| Crystal | Symmetry | Theory | Spectral reflectance R(λ) at 450 nm [%] |
|---|---|---|---|
| Pr3Ho6Sc3Sb8As4 | Pbam, orthorhombic | ML-r2SCAN | 41.0 |
| Nb5P4Ag | P4/mmm, tetragonal | ML-r2SCAN | 49.5 |
| SbO2Se4 | P6_3/mmc, hexagonal | ML-r2SCAN+rVV10 | 32.4 |
| CuGe2Sb2 | Pm, monoclinic | ML-r2SCAN+rVV10 | 57.0 |
| intermetallic MgTmZn6 | P6/mmm, hexagonal | ML-r2SCAN | 66.0 |
| Mg3ZnBa5 | P63/mcm | ML-r2SCAN | 50.3 |
| intermetallic Y2In2SnPd5 | Cmcm, orthorhombic | ML-r2SCAN | 39.7 |
| BaYPt4Ge4 | P4/mmm | ML-r2SCAN | 38.6 |
| intermetallic La3Mg2Sn4 | C2/m, monoclinic | ML-r2SCAN | 49.9 |
| intermetallic AuIn8Bi2 | P4/mnc, tetragonal | ML-r2SCAN | 79.6 |
| CaMo24Ru3S32 (calcium molybdenum ruthenium sulfide) | P-42m, tetragonal | ML-r2SCAN+rVV10 | 41.1 |
| intermetallic Ga21FeIr8Pt14 | P2/m, monoclinic | ML-r2SCAN | 47.8 |
| CaRuSb (calcium ruthenium antimonide) | F-43m, cubic | ML-r2SCAN | 39.1 |
| intermetallic Zr5GaRh6 | C2/m, monoclinic | ML-r2SCAN | 47.1 |
| Ba3Sc2InGe6 (barium scandium indium germanide) | Pmma, orthorhombic | ML-r2SCAN | 45.9 |
| In4Te2SeS | P2/m, monoclinic | ML-r2SCAN+rVV10 | 44.5 |
| Er7In14Ge14SbMo26 | Immm, orthorhombic | ML-r2SCAN | 52.9 |
| CaAu11Ge (calcium gold germanide) | C2/m, monoclinic | ML-r2SCAN | 51.8 |
| La4Mg4Ag13Ge (lanthanum magnesium silver germanide) | Pm, monoclinic | ML-r2SCAN | 55.7 |
| Ag3P4Au3 | Cmme | ML-r2SCAN | 44.6 |
| Hf2SnP | P63/mmc | ML-r2SCAN | 49.0 |
| Co2Cu3Mg3 | P-62m | ML-r2SCAN | 59.1 |
| KMg5Si4Pt6Au2 | Pc, monoclinic | ML-r2SCAN | 47.9 |
| Ti6Nb3B2Te19S2 | R-3m, rhombohedral | ML-r2SCAN+rVV10 | 37.7 |